1. triclinic U2Tl7KO10 in P1: ML-G0W0 with spin-orbit coupling predicted band gap 2.96 eV
2. inverse spinel zinc orthostannate in P4_122: ML-G0W0 with spin-orbit coupling predicted band gap 3.76 eV
3. monoclinic ThAg3F7 in Cm: ML-hybrid DFT (HSE06) predicted band gap 3.41 eV
4. CrO3 in P6322: ML-hybrid DFT (HSE06) predicted band gap 2.63 eV
5. Ba2PdZrO6 in Fm-3m: ML-GW (G0W0@r2SCAN) predicted band gap 2.77 eV
6. orthorhombic ordered In0.2Ga0.8As in C222_1: ML-hybrid DFT (HSE06) predicted band gap 1.10 eV
7. triclinic C17H19ClN2O in P-1: ML-hybrid DFT (HSE06) predicted band gap 3.89 eV
8. rhombohedral germylrubidium in R3m: ML-DD-r2SCANH with spin-orbit coupling predicted band gap 3.27 eV
9. Nd2MnCu3Ge4 in P-4m2: ML-hybrid DFT (HSE06) (remark: 4f levels left out) predicted band gap 0.00 eV
10. cubic Cu3CaSi4O12 in Im-3: ML-hybrid DFT (HSE06) predicted band gap 4.20 eV
11. monoclinic C4H8Cl2O2Sn in P2_1/c: ML-hybrid DFT (HSE06) predicted band gap 5.45 eV
12. Cs2GeAs2F12 in P21/c: ML-hybrid DFT (HSE06) predicted band gap 6.70 eV
13. monoclinic Mn2CrSiC in P2_1: ML-hybrid DFT (HSE06) predicted band gap 0.00 eV
14. orthorhombic Al4InSe7 in Pmn2_1: ML-hybrid DFT (HSE06) predicted band gap 1.16 eV
15. orthorhombic SnZn3Cs2P4 in C222: ML-hybrid DFT (HSE06) predicted band gap 0.77 eV
16. tetragonal CrScCoO4 in P4_122: ML-hybrid DFT (HSE06) predicted band gap 4.05 eV
17. C11H20N2O4 in P21/m: ML-hybrid DFT (HSE06) predicted band gap 6.05 eV
18. Pt14H13Cl2NO3 in P-1: ML-hybrid DFT (HSE06) predicted band gap 0.49 eV
19. BiFe3(BO3)4 in R32: ML-GW (G0W0@r2SCAN) predicted band gap 3.24 eV
20. Ca2LiOsO6 in R3: ML-hybrid DFT (HSE06) predicted band gap 1.13 eV
21. C11H7ClFN3O in P-1: ML-hybrid DFT (HSE06) predicted band gap 3.56 eV
22. orthorhombic AgBa2Sb in Amm2: ML-hybrid DFT (HSE06) predicted band gap 0.15 eV
23. rhombohedral KAtO3 in R3m: ML-hybrid DFT (HSE06) predicted band gap 2.09 eV
24. triclinic BiLa2AcSb2Se9 in P-1: ML-hybrid DFT (HSE06) predicted band gap 1.57 eV
25. trigonal ordered GeIn0.5Ga0.5O2 in P-3m1: ML-G0W0 with spin-orbit coupling predicted band gap 1.31 eV
26. triclinic Sn3In6Nb3TiYO23 in P1: ML-hybrid DFT (HSE06) predicted band gap 2.33 eV
27. orthorhombic ScRbP2S6 in Fdd2: ML-HSE06+D3 predicted band gap 3.69 eV
28. CsZnBeClF4 in R3m: ML-hybrid DFT (HSE06) predicted band gap 6.35 eV
29. triclinic Ni2U3VP6O24 in P1: ML-hybrid DFT (HSE06) predicted band gap 2.45 eV
30. triclinic PaTa3Bi4O16 in P1: ML-hybrid DFT (HSE06) predicted band gap 3.96 eV
31. K3TaO4 in P1: ML-hybrid DFT (HSE06) predicted band gap 5.18 eV
32. monoclinic AuBaNa2F6 in P2_1/c: ML-hybrid DFT (HSE06) predicted band gap 2.81 eV